Compound & Theory & Remark & Work of interfacial separation [J/m^2] \\
\hline
R32 Ni3S2(10-11) on Fm-3m PbSe(110) & ML-r2SCAN+rVV10 & this method failed a lab check & 0.74 \\